ML estimates for real and hypothetical materials (not simulated directly):

When Fe1 N1 O3 W1 (P-1) is calculated with ML-r²SCAN, the magnetic moment is 0.000 μB/atom.
When C2 Mo1 Ni1 Sr1 (I-4m2) is calculated with ML-r²SCAN, the interband ε2 (1.25 eV) is 17.3.
When Ba1 Mg1 Mo2 O8 (I-4m2) is calculated with ML-r²SCAN, the largest thickness coupling k2 is 0.24 %.
We ran ML-r2SCAN with HSE06 band edges on a Ba-on-Mg antisite defect in Ba1 Ge1 Mg1 (Pnma) (in the growth that favours it most) (remark: further charges may be stable) and found that its formation energy with Fermi level at valence band top (charge 0) is 1.16 eV.